## (-112)-oriented calcium oxalate surface [P-1, triclinic]
ML-DFT-r2SCAN results
surface energy: 0.34 J m⁻²